Machine-learning estimates.

| Crystal | Symmetry | Theory | Electron effective mass [mₑ] |
|---|---|---|---|
| C<sub>15</sub>Br<sub>14</sub>O<sub>4</sub>Se | Cm | ML-r²SCAN+rVV10 | 4.0 |
| BaRu(TaO<sub>4</sub>)<sub>2</sub> | P-3 | ML-r²SCAN | 9.9 |
| YMgGaS4 | Imma | ML-r²SCAN | 0.228 |
| ZnBe<sub>2</sub>Te<sub>3</sub> | P3m1 | ML-r²SCAN+rVV10 | 0.44 |
| CaHgCr<sub>2</sub>O<sub>8</sub> | P-1 | ML-r²SCAN | 3.5 |
| CsMgI<sub>3</sub> (cesium magnesium iodide) | Pnma | ML-r²SCAN+rVV10 | 0.58 |
| SrAl2Si6O16 | P1 | ML-r²SCAN | 0.53 |
| Li<sub>2</sub>VOF<sub>4</sub> | Cc | ML-r²SCAN+U | 10.7 |